# Learned estimates of DFT results (not calculations)

When orthorhombic Th2Cu3 in Cmcm is calculated with ML-r²SCAN, the absorption of a small sphere in water (700 to 1350 nm) is 3.27 μm²/μm³.
When orthorhombic Fr2NiTlF7 in Imma is calculated with ML-r2SCAN+U, the log moment slope with log volume is -0.03.
When AgBe3Te4 in Imm2 is calculated with ML-r2SCAN+rVV10, the permittivity at 633 nm (ε2) is 1.4.
We ran ML-r2SCAN+U and HSE06 on monoclinic NdFeGe2O7 in C2/c and found that its strongest infrared line's intensity is 1279 km/mol.
When monoclinic RaYCuSe3 in C2 is calculated with ML-r²SCAN, the r2SCAN gap without the coupling is 1.19 eV.
We ran ML-HSE06 + spin-orbit coupling on the In0.5625Al0.25Ga0.1875As/GaP heterojunction, pseudomorphic on GaAs(110) and found that its predicted second layer's gap is 1.73 eV.
We ran ML-r²SCAN on hexagonal GdNbB4 in P6/mmm and found that its reflectance (550 nm) is 52.2 %.
When a film of trigonal SrGeTeO6 (0001) on 2H delafossite AgAlO2 (10-10) is calculated with ML-r2SCAN+rVV10, the interface dipole is -0.54 eV.
We ran ML-r2SCAN+U shifted to the HSE06 gap on orthorhombic Na2NiBiF7 in Pnma and found that its onset of direct absorption at 10 per μm is 6.46 eV.
When K8Ni8Cl21F3 in R3 is calculated with ML-r2SCAN+U+rVV10, the hole mass (in the ab plane) is 6.2 m_e.
We ran ML-r²SCAN on hexagonal Nb5MoCu3 in P63/mcm and found that its unscreened plasma energy of free electrons is 3.36 eV.
When orthorhombic NaRhSeS in I212121 is calculated with ML-r²SCAN, the bulk over shear modulus is 2.67.
When Pr2O2Se in P-3m1 is calculated with ML-r²SCAN, the electron Frohlich coupling is 1.59.
We ran ML-r²SCAN on LaRh3Ge in P4mm and found that its Poisson ratio is 0.348.
We ran ML-r²SCAN on monoclinic CaCo2Si31P2Ru in P2/m and found that its bulk over shear modulus is 1.41.
When cubic ordered CdTe0.25S0.75 in P-43m (evaluated at temperature T = 300 K) is calculated with ML-r2SCAN+rVV10, the frequency below which heat is carried (50%) is 28.6 cm-1.
We ran ML-r²SCAN on trigonal Ba2LaGa4Si4Ni in P-3m1 and found that its elastic constant (C13) is 36 GPa.
When triclinic ordered Sn2.5Ge2.5P12Se5 in P-1 is calculated with ML-r2SCAN+rVV10, the widest phonon gap is 38 cm-1.
We ran ML-r²SCAN on a neutral v_Zr center in hexagonal Zr2InN in P63/mmc (zirconium chemical potential at its upper limit) and found that its unrelaxed formation energy is 3.36 eV.
When Ag2CuNiF6 in P21/c is calculated with ML-r2SCAN+U, the distance to the next valence band of its spin is 0.004 eV.
When Pt2Si/GaN (0001) is calculated with ML-r2SCAN with HSE06 band edges (remark: this method failed a lab check), the hole barrier is 2.00 eV.
We ran ML-r2SCAN with HSE06 band edges on a Sr_Au center in tetragonal Ag3Be2AuSi2Se8 in P-4 (in the growth environment that most promotes this defect) (remark: further charges may be stable) and found that its formation energy with Fermi level at valence band top (charge +1) is 0.88 eV.
We ran ML-r²SCAN on cubic Tb4RhY in F-43m and found that its mean interband ε2 from 800 to 2500 nm is 39.6.
When orthorhombic C2H6N4O4VRb in Fdd2 (evaluated at temperature T = 300 K) is calculated with ML-r2SCAN+rVV10, the median speed (heat carriers) is 1.86 km/s.
We ran ML-r²SCAN on monoclinic Y2Ti3Nb13Ir17 in Cm and found that its absorption of a small sphere in water (400 to 700 nm) is 8.83 μm²/μm³.
We ran ML-r²SCAN on HfGe2F8 in C2/m and found that its distance to the next valence band is 0.295 eV.
We ran ML-r²SCAN on tetragonal Ca2CrLiF8 in I4/mmm and found that its elastic constant (C44) is 33.4 GPa.
When cubic NaCaH3 in Pm-3m is calculated with ML-r²SCAN, the elastic constant (C44) is 21.2 GPa.
We ran ML-r2SCAN+rVV10 on tetragonal ordered Mg0.2Zn0.8S in I-4 (evaluated at temperature T = 300 K) and found that its four phonon percent of heat carrying phonons scattering is 11.7.
When orthorhombic Ta3B3Ga2 in Cmcm is calculated with ML-r²SCAN, the volume is 12.2 Å³/atom.
When orthorhombic PdCuZn in Imm2 is calculated with ML-r²SCAN, the width of hyperbolic range is 0.000 eV.
When orthorhombic TaCrSi2 in Pbam is calculated with ML-r²SCAN, the interband ε2 (1 eV) is 36.0.